Note: every value here is a machine-learned estimate of the named method's result; none was calculated or measured. Some random noise has been added.

For the minimum segregation energy (interface minus semiconductor interior, at the most favourable site) for the Na interstitial in the interfacial region of Zn (hcp)/Si(001) (remark: an idealized interface), the estimated r2SCAN value is -2.5 eV.
Note that the estimated r2SCAN best-site segregation energy (interface minus semiconductor interior) for W at an interstitial site at the buried interface of IrGe-covered Si(111) (remark: an idealized interface) is -2.3 eV.
The estimated HSE06 number for the neutral-interstitial binding energy of diamond-cubic Ge (Fd-3m) containing an extra N atom between lattice sites attached to a complex of one vacancy and one Sb on adjoining lattice sites is 2.97 eV.
For reference, the estimated r2SCAN work of separation for the Ag(001)/ruthenium diboride-type RuB2(110) interface after the addition of 0.62 ML of N (remark: not checked against measurements) is 1.5 J/m².
With estimated HSE06, the stepwise interstitial binding energy for a monovacancy with three In substituted in its first shell in diamond-cubic Ge (Fd-3m) with interstitial Mo attached (remark: all defects neutral) is about 2.1 eV.
